Task: estimate the ML-r2SCAN+rVV10 result for CdCs2K2P2 (R-3m, No. 166).
Answer: electron DOS effective mass 0.31 m_e

Q: What does ML-r2SCAN+rVV10 give for C10H8CoN2O6V2 (P-1)?
A: The electron DOS effective mass is 9.0 m_e.